Values estimated by a neural network for known or invented materials (not simulated directly):

## Nb10Bi5O21 [P6/mmm]
ML-r2SCAN+U results
shear modulus: 50 GPa